Output of a DFT surrogate for possibly hypothetical materials.

TiGe2(010)/Zr3GeO8(101) stack; ML-r2SCAN+rVV10 with HSE06 band edges (remark: this method failed a lab check); φBn: 1.71 eV
Ba2MgAs2 in Ibam; ML-r2SCAN+rVV10; hole effective mass mh*: 0.58 m_0